Surrogate-model predictions

monoclinic HfO2 in P21/c, interstitial H next to interstitial Li
functional: ML-predicted HSE06 hybrid DFT
binding energy (positive if they attract) (H_i(+1) + Li_i(+1) → H_i–Li_i(+2)): -0.09 eV